Output of a DFT surrogate for known or invented materials

formula	space group	system	functional	remark	result
TiO₄C	Pnma, no. 62	-	ML-r²SCAN+rVV10	-	predicted E_gap 2.7 eV
delafossite PtCoO₂ (112̄0)/tetragonal MgF₂ (110) interface	-	-	ML-r²SCAN+rVV10 with HSE06 band edges	this method failed a lab check	ΦBn 3.6 eV
FeGaMgO₄	Imma, no. 74	(001) face	ML-r²SCAN	-	ionization potential (IP) 6.2 eV
BaAlBS4	C2/m	(10-1) surface, from the bulk band edges	ML-HSE06	-	ionization potential (IP) 6.4 eV